Rough figures, taken from calculations and perturbed at random.

Property: lowest energy found relative to the nearest pair (charge -2, 4.8 Å apart); system: the vacancy–Te complex (VIn–TeAs) in CuAu-type InGaAs2 (chemically ordered alloy); approximate DFT-r2SCAN value: about 0.41 eV.
Approximate DFT-r2SCAN lowest energy found relative to the nearest pair (charge -2, 4.92 Å apart) for the Zr–C complex (ZrHf–CO) in monoclinic HfO2 (P2_1/c, No. 14): 0.09 eV.
According to approximate DFT-r2SCAN, the lowest energy found relative to the nearest pair (charge 0, 4.01 Å apart) for the Sn–Si complex (SnGe–SiGe) in Ge equals 0.0 eV.
Turning to the Sr–C complex (SrHf–CO) in ferroelectric orthorhombic HfO2, the approximate DFT-r2SCAN lowest energy found relative to the nearest pair (charge -4, 4.42 Å apart) amounts to about -1.00 eV.
Estimated lowest energy found relative to the nearest pair (charge 0, 3.56 Å apart) for the N–B complex (NC–BC) in diamond (C) (approximate DFT-r2SCAN): 1.68 eV.
Based on approximate DFT-r2SCAN, the lowest energy found relative to the nearest pair (charge -1, 3.74 Å apart) for the Sc–C complex (ScGa–CN) in gallium nitride (GaN) is estimated at -0.3 eV.
The value we adopt for the approximate DFT-r2SCAN lowest energy found relative to the nearest pair (charge +1, 4.77 Å apart) of In on Hf's site next to a vacancy of O in monoclinic HfO2 (P21/c) is 0.80 eV.
The approximate DFT-r2SCAN result for the lowest energy found relative to the nearest pair (charge 0, 5.37 Å apart) of Hf on Al's site next to Mg on Al's site in rhombohedral LaAlO3 (R-3c) is -0.04 eV.
At the approximate DFT-r2SCAN level, the lowest energy found relative to the nearest pair (charge -2, 5.45 Å apart) for the B–B complex (BSi–BSi) in Si is -0.69 eV.
With approximate DFT-r2SCAN, the lowest energy found relative to the nearest pair (charge -2, 3.21 Å apart) for B on Si's site next to C on N's site in Si2N2O (Cmc21) (remark: B_Si–C_N can rearrange into a lower defect) is -0.22 eV.
Question: For C on O's site next to W on In's site in bixbyite In2O3 (Ia-3) (remark: a level of C_O–W_In may be missing), what is the lowest energy found relative to the nearest pair (charge +1, 4.03 Å apart) in approximate DFT-r2SCAN? Answer: about 1.73 eV.
With exchange and correlation described by approximate DFT-r2SCAN, the lowest energy found relative to the nearest pair (charge -2, 3.38 Å apart) for the C–B complex (CN–BSi) in beta-Si3N4 (P6_3/m, No. 176) is about -0.18 eV.
This section concerns F on O's site next to Hf on Al's site in θ-Al2O3 (C2/m), whose lowest energy found relative to the nearest pair (charge +2, 3.58 Å apart) in approximate DFT-r2SCAN is -0.8 eV.
For the lowest energy found relative to the nearest pair (charge +1, 4.34 Å apart) of the Ti–F complex (TiHf–FO) in hafnium oxide (HfO2) (Pca2_1, No. 29), approximate DFT-r2SCAN yields about 0.11 eV.
Turning to the N–Mg complex (NO–MgGa) in beta-Ga2O3, the approximate DFT-r2SCAN lowest energy found relative to the nearest pair (charge -2, 3.64 Å apart) amounts to about -0.51 eV.
For the Sb–In complex (SbGe–InGe) in Ge, we find the approximate DFT-r2SCAN lowest energy found relative to the nearest pair (charge 0, 4.71 Å apart) to be 0.3 eV.
Result for the vacancy–Ga complex (VAl–GaAl) in aluminum nitride (AlN) (remark: Ga_Al–v_Al can rearrange into a lower defect), approximate DFT-r2SCAN level, lowest energy found relative to the nearest pair (charge -3, 4.37 Å apart): about 0.1 eV.
Here the lowest energy found relative to the nearest pair (charge -2, 3.56 Å apart) for Mg on C's site next to Sn on C's site in C (Fd-3m) is given by approximate DFT-r2SCAN as 0.86 eV.
